According to ML-r²SCAN, the (100) surface of La5N3 in C2/m has a CH3 adsorption energy (r2SCAN) of -0.22 eV.
According to an ML model of the study of adsorption in HSE06+D4 (starting from r²SCAN's structures), the (021) face of YReBeB3 in Pbam, no. 55 has a H* adsorption energy ΔE_ads (hybrid DFT, HSE06+D4) of -1.41 eV.
According to an ML model of the study of adsorption in HSE06 (starting from r²SCAN's structures), the (111) face of Sr3AuN in Pm-3m, no. 221 has a hybrid-DFT (HSE06) adsorption energy for *H of -0.91 eV.
At the ML-RPBE level, the (10-10) face of La5Co19Sb12 in P-62m, no. 189 shows a DFT-RPBE adsorption energy E_ads of H of -0.72 eV.
At the ML-RPBE level, the (112) face of MnCoPdSn in I-4m2, no. 119 shows a CO adsorption energy using the revised PBE functional of Hammer, Hansen and Nørskov of -1.29 eV.
According to an ML model of the study of adsorption in HSE06+D4 (starting from r²SCAN's structures), the (001) face of V2Te in Pbcm, no. 57 has a S* adsorption energy ΔE_ads (hybrid DFT, HSE06+D4) of -0.72 eV.
According to an ML model of the study of adsorption in HSE06 (starting from r²SCAN's structures), the (0001) face of Ti12Cu2Zn7 in P-3, no. 147 has a ΔE_ads(CO) at the HSE06 level of -2.97 eV.
At the ML model of the study of adsorption in HSE06+D4 (starting from r²SCAN's structures) level, the (211) face of Ca6TiO8 in Fm-3m, no. 225 shows a HSE06-D4 adsorption energy of NH3 of -1.47 eV.
At the ML-RPBE level, the (011) face of HfTi5Fe6 in Cmmm, no. 65 shows a DFT-RPBE adsorption energy E_ads of C of 0.75 eV.
According to an ML model of the study of adsorption in HSE06 (starting from r²SCAN's structures), the (210) face of LiFeSi2 in Fm-3m, no. 225 has a ΔE_ads(COOH) at the HSE06 level of -1.55 eV.
According to ML-RPBE, the (113) face of Ta3Re3Co2B in P4/mmm, no. 123 has a DFT-RPBE adsorption energy E_ads of Cl of -1.94 eV.
According to an ML model of the study of adsorption in HSE06+D4 (starting from r²SCAN's structures), the (102) face of SrScPd in P4/nmm, no. 129 has a H* adsorption energy ΔE_ads (hybrid DFT, HSE06+D4) of -0.98 eV.
At the ML-RPBE level, the (100) face of ZrGeO4 in I41/amd, no. 141 shows a DFT-RPBE adsorption energy E_ads of O of 3.28 eV.
At the ML model of the study of adsorption in HSE06+D4 (starting from r²SCAN+rVV10's structures) level, the (01-12) surface of TaSbN2 in R-3m shows a H* adsorption energy ΔE_ads (hybrid DFT, HSE06+D4) of -0.44 eV.
According to ML-RPBE, the (110) face of Mg8FePt12PdAs12 in Pm-3m, no. 221 has a CO adsorption energy using the revised PBE functional of Hammer, Hansen and Nørskov of -1.04 eV.
According to ML-RPBE, the (11-22) surface of Th6SnTe3Pd in P63/mmc has a DFT-RPBE adsorption energy E_ads of H of -0.79 eV.